Machine-learning estimates, not calculations

## SiC (space group F-43m), interstitial P atom in charge state -1, 3C
estimated r2SCAN results
activation energy for migration: 1.61 eV

## WSe2 (space group P63/mmc), Fe atom at an interstitial site with charge 0, bulk 2H
ML-r2SCAN results
rate-limiting migration barrier: 1.02 eV